Estimated by a model fitted to DFT

The Si–Be complex (Si_{Hf}–Be_{i}) in monoclinic HfO2 in P2_1/c, #14 was studied in ML-estimated hybrid DFT (HSE06), where its pair binding energy (> 0 is attractive) for Si_{Hf}^{×} + Be_{i}^{••} → (Si_{Hf}–Be_{i})^{••} equals 1.22 eV.

Within surrogate hybrid DFT (HSE06), Mn on Zn's site next to interstitial H in wurtzite ZnO in P63mc is found to have a pair binding energy (> 0 is attractive) for Mn_{Zn}^{•} + H_{i}^{•} → (Mn_{Zn}–H_{i})^{••} of -0.37 eV.

Within estimated hybrid DFT (HSE06), the Ga–Sn complex (Ga_{C}–Sn_{C}) in diamond (C) is found to have a pair binding energy (> 0 is attractive) for n-type limit, E_F = E_c of -2.42 eV.

Within ML-hybrid DFT (HSE06), the Be–Si complex (Be_{Al}–Si_{La}) in rhombohedral AlLaO3 in R-3c, #167 is found to have a pair binding energy (> 0 is attractive) for p-type limit, E_F = E_v of 0.53 eV.

Within surrogate hybrid DFT (HSE06), the B–K complex (B_{Si}–K_{i}) in sinoite (Si2N2O) is found to have a pair binding energy (> 0 is attractive) for B_{Si}′ + K_{i}′ → (B_{Si}–K_{i})′′ of -0.29 eV.

The Sb–vacancy complex (Sb_{Si}–Va_{O}) in α-quartz SiO2 in P3_221, #154 was studied in surrogate hybrid DFT (HSE06), where its pair binding energy (> 0 is attractive) for neutral defects equals 2.5 eV.

The Ge–Mn complex (Ge_{Al}–Mn_{i}) in alpha-Al2O3 was studied in ML-estimated hybrid DFT (HSE06), where its pair binding energy (> 0 is attractive) for neutral defects equals 1.84 eV.

Within ML-hybrid DFT (HSE06), C on Ga's site next to Ta on Ga's site in wurtzite GaN in P63mc is found to have a pair binding energy (> 0 is attractive) for neutral defects of 1.12 eV.

In on Mo's site next to P on S's site in 2H-MoS2 in P63/mmc was studied in ML-predicted hybrid DFT (HSE06), where its pair binding energy (> 0 is attractive) for In_{Mo}′ + P_{S}′ → (In_{Mo}–P_{S})′′ equals -0.38 eV.

N on Si's site next to Zr on Ge's site in zinc-blende SiGe in F-43m (an ordered alloy) was studied in ML-predicted hybrid DFT (HSE06), where its pair binding energy (> 0 is attractive) for N_{Si}^{×} + Zr_{Ge}^{×} → (N_{Si}–Zr_{Ge})^{×} equals 1.02 eV.

The S–K complex (S_{C}–K_{i}) in 4H-SiC in P6_3mc, #186 was studied in ML-predicted hybrid DFT (HSE06), where its pair binding energy (> 0 is attractive) for S_{C}^{••} + K_{i}^{•} → (S_{C}–K_{i})^{•••} equals -0.93 eV.

The Fe–Sn complex (Fe_{Ga}–Sn_{Ga}) in zinc-blende GaAs was studied in ML-predicted hybrid DFT (HSE06), where its pair binding energy (> 0 is attractive) for Fe_{Ga}^{×} + Sn_{Ga}^{•} → (Fe_{Ga}–Sn_{Ga})^{•} equals 0.05 eV.

The K–Ni complex (K_{i}–Ni_{i}) in cubic copper oxide (Cu2O) in Pn-3m, #224 was studied in ML-hybrid DFT (HSE06), where its pair binding energy (> 0 is attractive) for K_{i}^{•} + Ni_{i}^{•} → (K_{i}–Ni_{i})^{••} equals -0.44 eV.

The Ba–Lu complex (Ba_{Zr}–Lu_{Hf}) in monoclinic hafnium zirconium oxide (HfZrO4) in Pc, #7 (modeled as an ordered alloy) was studied in surrogate hybrid DFT (HSE06), where its pair binding energy (> 0 is attractive) for Ba_{Zr}′′ + Lu_{Hf}′ → (Ba_{Zr}–Lu_{Hf})′′′ equals -0.21 eV.

Within estimated hybrid DFT (HSE06), the Cl–vacancy complex (Cl_{S}–Va_{S}) in 2H-WS2 is found to have a pair binding energy (> 0 is attractive) for neutral defects of 0.69 eV.

The As–Zr complex (As_{N}–Zr_{Si}) in β-Si3N4 was studied in surrogate hybrid DFT (HSE06), where its pair binding energy (> 0 is attractive) for As_{N}^{×} + Zr_{Si}′′ → (As_{N}–Zr_{Si})′′ equals 0.75 eV.